crystal & space group & system & functional & remark & result \\
\hline
amorphous Si72B10Al10Ni8 oxide & - & - & ML-r2SCAN with HSE06's shift & a learned potential made the glass; this method failed a lab check & predicted band gap energy by the Tauc method 5.9 eV \\
(100)-oriented ordered Ta$_{0.5}$Nb$_{0.5}$F$_2$ surface & C2/m & from the bulk band edges & ML-HSE06 hybrid DFT & - & IP 4.8 eV \\
In0.75Al0.25As/In0.0625Al0.9375Sb on AlSb(001) & - & - & ML-HSE06 + spin-orbit coupling & this method failed a lab check & conduction band offset (second layer relative to the first layer) 1.2 eV \\
tetragonal Sr$_4$As$_2$O(001) covered by hexagonal Pt$_2$Si$_3$(0001) & - & - & ML-r2SCAN+rVV10 & this method failed a lab check & ideal work of separation (W$_{sep}$) 1.4 J/m^2 \\
CuC$_8$O$_4$F$_4$·4H$_2$O & P-1 & - & ML-r2SCAN and r2SCAN+rVV10 & - & electronic dielectric constant 2.6 \\
MnRuTe$_4$ in bilayer form & - & - & ML-r2SCAN+rVV10 & this method failed a lab check & work of adhesion (W$_{ad}$) 0.49 J/m^2 \\
amorphous Al83La17 oxynitride with 20% N & - & - & ML-r2SCAN meta-GGA & a learned potential made the glass & low-frequency dielectric constant 12 \\
PbHfO3/CaSnO3 on KTaO3(001) & - & - & an ML model of a dielectric-dependent hybrid + spin-orbit coupling & this method failed a lab check & valence band offset (first layer relative to the second layer) 1.5 eV \\
amorphous B-K-Si-O (cation ratio B:K:Si = 49:48:3) & - & - & ML-r2SCAN+rVV10 & a learned potential made the glass & Young's modulus 28 GPa \\
Bi$_6$AgS$_4$ & I4/mmm & - & ML-r2SCAN+rVV10 & - & formation energy from the elements -0.2 eV/atom \\
Cu & Im-3m & dilute Sr solute & ML-r2SCAN meta-GGA & - & enthalpy of solution from the pure element 3.0 eV \\
hexagonal cesium cadmium tribromide & - & praseodymium-on-cadmium substitution & ML-r2SCAN+rVV10 with HSE06 band edges & further charges may be stable; 4f levels left out & acceptor ionization energy (0/-) 3.5 eV \\